ML estimates for possibly hypothetical materials (not first-principles results):

ML-r²SCAN+rVV10 run on SrSi6N8(100) (Imm2)/Al2O3(100) (C2/m) (remark: this method failed a lab check) finished: work of separation = 1.36 J/m2
ML-r²SCAN+rVV10 run on HfPdSn(110) (F-43m)/NaYS2(10-14) (R-3m) (remark: this method failed a lab check) finished: work of separation = 1.07 J/m2
ML-r²SCAN+rVV10 run on CoSi(110) (P213)/SrF2(111) (Fm-3m) (remark: this method failed a lab check) finished: work of separation = 0.49 J/m2
ML-r²SCAN+rVV10 run on W2C(101) (Pbcn)/Ca3WO6(010) (P21/c) (remark: this method failed a lab check) finished: work of separation = 2.33 J/m2
ML-r²SCAN+rVV10 run on Pm-3m BaSnO3(100) on P63/mmc MoS2(0001) (remark: this method failed a lab check) finished: work of separation = 0.56 J/m2
ML-r²SCAN+rVV10 run on NbAs(001) (I41md)/Zr2Si(001) (I4/mcm) (remark: this method failed a lab check) finished: work of separation = 4.41 J/m2
ML-r²SCAN+rVV10 run on P-62m TaN(10-10) on P4/nmm RbMgAs(001) (remark: this method failed a lab check) finished: work of separation = 0.92 J/m2
ML-r²SCAN+rVV10 run on KH(100) (Fm-3m)/BaNb2O6(010) (C2221) (remark: this method failed a lab check) finished: work of separation = 0.69 J/m2
ML-r²SCAN+rVV10 run on Pt2Ge3(001) (Pnma)/SiSe2(110) (Ibam) (remark: this method failed a lab check) finished: work of separation = 0.28 J/m2
ML-r²SCAN+rVV10 run on RbGeI3(110) (Pm-3m)/SrZnF4(001) (I41/a) (remark: this method failed a lab check) finished: work of separation = 0.30 J/m2
ML-r²SCAN+rVV10 run on SrBiO3(10-1) (P21/c)/ZnS(0001)B (P63mc) [4H polytype], lattice match 2 (remark: this method failed a lab check) finished: work of separation = 1.33 J/m2
ML-r²SCAN+rVV10 run on Sm2O2Se(01-11) (P-3m1)/CuGaS2(101) (I-42d) (remark: this method failed a lab check) finished: work of separation = 0.58 J/m2
ML-r²SCAN+rVV10 run on BiInO3(110) (Pna21)/Si(100) (Fd-3m), lattice match 2 (remark: this method failed a lab check) finished: work of separation = 1.99 J/m2
ML-r²SCAN+rVV10 run on P-4m2 Ga2AsP(001) [zincblende (100)] on P42/mnm MgF2(110) (remark: this method failed a lab check) finished: work of separation = 0.43 J/m2
ML-r²SCAN+rVV10 run on NaLuS2(0001) (R-3m)/SrP(10-10) (P-62m) (remark: this method failed a lab check) finished: work of separation = 0.84 J/m2
ML-r²SCAN+rVV10 run on R-3m Bi2Se3(0001) on P63/mmc MoTe2(0001) (remark: this method failed a lab check) finished: work of separation = 0.29 J/m2
ML-r²SCAN+rVV10 run on NbP(001) (I41md)/RuSb2(101) (Pnnm) (remark: this method failed a lab check) finished: work of separation = 3.67 J/m2
ML-r²SCAN+rVV10 run on Ba2ZrS4(001) (I4/mmm)/NbP(001) (I41md) (remark: this method failed a lab check) finished: work of separation = 1.81 J/m2
ML-r²SCAN+rVV10 run on R-3 CaSnF6(01-12) on R-3m TlBiS2(0001) (remark: this method failed a lab check) finished: work of separation = 0.13 J/m2
ML-r²SCAN+rVV10 run on Ag(100) (Fm-3m)/NaBr(100) (Fm-3m), lattice match 2 (remark: this method failed a lab check) finished: work of separation = 0.41 J/m2
ML-r²SCAN+rVV10 run on GeO2(110) (P42/mnm)/ZnO(11-20) (P63mc) (remark: this method failed a lab check) finished: work of separation = 0.95 J/m2
ML-r²SCAN+rVV10 run on Pt(111) (Fm-3m)/Sr2SnS4(010) (Ama2) (remark: this method failed a lab check) finished: work of separation = 1.28 J/m2
ML-r²SCAN+rVV10 run on P213 CoSi(100) on P63mc CdS(0001)A (remark: this method failed a lab check) finished: work of separation = 1.30 J/m2
ML-r²SCAN+rVV10 run on P42/mnm RuO2(100) on P63/mmc CuScO2(10-10) (remark: this method failed a lab check) finished: work of separation = 1.45 J/m2